Source of all values: a machine-learned model estimating the named method's output, not calculations or measurements. Some random noise has been added.

The ML-estimated r2SCAN+rVV10 number for the work of separation after relaxation of an overlayer of Sb(0001) on Ta2C(01-11) (anti-CdI2 structure) with 4.9e14 atoms/cm² of N at the buried interface (remark: this method has passed no lab check, and failed one on pairs that react) is about 0.68 J/m2.
Based on ML-estimated HSE06, the interstitial trapping energy for a complex of one vacancy and three Sn on adjoining lattice sites in silicon with the O interstitial attached (remark: all defects neutral) is estimated at about 1.29 eV.
For the interface segregation energy for Sb on the Si sublattice in the interfacial region of Gd3Si5/SiGe(110) (remark: an idealized interface), the ML-estimated r2SCAN value is -2.1 eV.
The best-site segregation energy (interface minus semiconductor interior) that ML-estimated r2SCAN assigns to an interface between Ti3Rh5 and Si(111) containing an interstitial Hf atom (remark: an idealized interface) is -3.6 eV.
For the complex binding energy (sum of the two neutral formation energies minus that of the neutral pair) of the nearest-neighbour pair of substitutional Y on the Zn site and an empty Zn lattice site in zinc-blende ZnS, ML-estimated HSE06 yields about 3.98 eV.
ML-estimated HSE06 binding energy (energy released when two neutral defects form a neutral pair) for an empty Sb lattice site next to Se on the Sb sublattice in zinc-blende GaSb: about 1.81 eV.
Turning to one H atom in place of a host Si atom in the first coordination shell of substitutional Ag on the Si site in SiGe, ordered as zinc blende (the real alloy is random), the ML-estimated HSE06 pairing energy (isolated neutral defects minus neutral pair, positive if bound) amounts to about 1.08 eV.
Next is Nb(110) on YF3(010) (β-YF3 structure) with 1.3e15 atoms/cm² of H between them (remark: not checked against measurements), where ML-estimated r2SCAN puts the relaxed work of adhesion at 0.2 J/m².
Result for H on the C sublattice in the first coordination shell of the Cu_Si substitutional defect in 4H-SiC, ML-estimated HSE06 level, binding energy (drop in energy from two distant neutral defects to one neutral pair): 2.77 eV.
We consider Tl(0001) in contact with rhombohedral MoB2-type MoB2(01-12) across an interface containing O at 1.50 monolayer coverage (remark: not checked against measurements), for which the ML-estimated r2SCAN relaxed work of separation is 1.1 J/m2.
The ML-estimated r2SCAN number for the relaxed separation work of an overlayer of Ba(110) on Zr-ended ZrB2(0001) (aluminium diboride structure) with 8.7e14 O atoms per square centimetre at the buried interface (remark: not checked against measurements) is 1.4 J/m².
Method: ML-estimated HSE06; property: pair stabilization energy (energy saved by combining two neutral defects into a neutral complex); structure: Al at a site normally held by Si immediately neighbouring a single N interstitial in SiGe, ordered as zinc blende (the real alloy is random); value: 1.1 eV.
